Task: estimate the ML-r2SCAN+rVV10 result for tetragonal Ba1 Se2 Te1 (space group #113).
Answer: shear modulus 21.8 GPa

Q: What does ML-r2SCAN meta-GGA give for triclinic Cd1 Cs1 F6 Sc1 (space group #1)?
A: The shear modulus is 14.0 GPa.